Learned estimates of DFT results for known or invented materials

Calculations on Co6CuP4 (P-6m2) with ML-r2SCAN yield a reflectance at a wavelength of 650 nm of 52.2 %.